These calculated values have been blurred a little, so none is exact

Task: estimate the approximate HSE06 result for one Ti atom in place of a host Hf atom adjacent to Y substituting for Hf in monoclinic HfO2 [P21/c].
Answer: transition level above valence band (-1/-2) 4.17 eV